Values estimated by a neural network for possibly hypothetical materials (not first-principles results)

Calculations on Agᵢ in RuAg₂O₃ in Cc with ML-r²SCAN with HSE06 band edges (remark: further charges may be stable) yield a (+1/0) CTL above the VBM of 1.4 eV.
Calculations on Oᵢ in Sn₂₃O₄₄ in P2/m with ML-r²SCAN with HSE06 band edges (remark: further charges may be stable) yield a (+1/0) CTL above the VBM of 0.4 eV.
Calculations on Al_Mg in HgMg₂Se₃ in Cc with ML-r²SCAN+rVV10 with HSE06 band edges (remark: further charges may be stable) yield a (+1/0) CTL above the VBM of 2.2 eV.
With ML-r²SCAN with HSE06 band edges, we obtain for In_Cd in CaCd₃S₄ in P-43m (remark: further charges may be stable) a (+1/0) CTL above the VBM of 2.7 eV.
With ML-r²SCAN with HSE06 band edges, we obtain for N_O in BaMg₃O₄ in Cm (remark: further charges may be stable) a (+1/0) CTL above the VBM of 1.0 eV.
With ML-hybrid DFT (HSE06), we obtain for Ag_Ga in GaAgSeS₄ in I-4 (remark: further charges may be stable) a (+1/0) CTL above the VBM of 0.2 eV.
Calculations on F_O in CO₂ in P3₁21 with ML-r²SCAN with HSE06 band edges (remark: further charges may be stable) yield a (+1/0) CTL above the VBM of 4.2 eV.
With ML-hybrid DFT (HSE06), we obtain for F_O in Ba₃Te₂O₉ in P6₃/mmc (remark: further charges may be stable) a (+1/0) CTL above the VBM of 3.0 eV.
With ML-hybrid DFT (HSE06), we obtain for H_O in AlScCO in P6₃mc (remark: further charges may be stable) a (+1/0) CTL above the VBM of 1.2 eV.
Calculations on Nd_Mg in ZnMgSi₂P₄ in I-4 with ML-hybrid DFT (HSE06) (remark: further charges may be stable; 4f levels left out) yield a (+1/0) CTL above the VBM of 1.9 eV.
Calculations on Niᵢ in C54 Al₂Ru with ML-r²SCAN with HSE06 band edges (remark: further charges may be stable) yield a (+1/0) CTL above the VBM of 0.2 eV.
Calculations on Pd_S in SnPd₂S₁₂ in P-1 with ML-hybrid DFT (HSE06) (remark: further charges may be stable) yield a (+1/0) CTL above the VBM of 0.4 eV.
With ML-r²SCAN with HSE06 band edges, we obtain for Si_Al in ordered Ga₀.₈₇₅Al₀.₁₂₅P in F-43m (remark: further charges may be stable) a (+1/0) CTL above the VBM of 2.2 eV.
With ML-r²SCAN with HSE06 band edges, we obtain for Ga_Y in ZnY₂S₄ in Pnma (remark: further charges may be stable) a (+1/0) CTL above the VBM of 0.4 eV.
With ML-r²SCAN with HSE06 band edges, we obtain for v_F in NdOF in P4/nmm (remark: further charges may be stable; 4f levels left out) a (+1/0) CTL above the VBM of 4.5 eV.
With ML-hybrid DFT (HSE06), we obtain for N_O in Ga₂O₃ in C2/m (remark: further charges may be stable) a (+1/0) CTL above the VBM of 1.5 eV.